Estimated by a model fitted to DFT

ML-estimated HSE06 predicts that Al on Ce's site next to Ca on Ce's site in ceria (CeO2) [Fm-3m] (remark: shallow levels aren't counted) has a transition level above valence band (-1/-3) of 1.41 eV. ML-predicted HSE06 gives a phosphorus–tantalum defect pair (P_Si–Ta_Si) in zircon-type hafnium orthosilicate (remark: shallow levels aren't counted) a transition level above valence band (0/-1) of 5.9 eV.